ML estimates for real and hypothetical materials (not first-principles results)

Calculations on the Y-Pd-V compound YPd₃V₂ (P6/mmm) with ML-r2SCAN yield an E_f of -0.45 eV per atom.
With ML-r2SCAN with HSE06 band edges, we obtain for Nb₃Rh on a GaN(0001̄) substrate (remark: this method failed a lab check) an electron injection barrier of 0.87 eV.
Calculations on monolayer ZrNCl on Sn(100) with ML-r2SCAN+rVV10 with HSE06 band edges (remark: this method failed a lab check) yield an electron injection barrier of 0.19 eV.
With ML-r2SCAN, we obtain for La₁₂OCl₃₄ (P4̄3n) an electronic contribution to the dielectric constant of 3.66.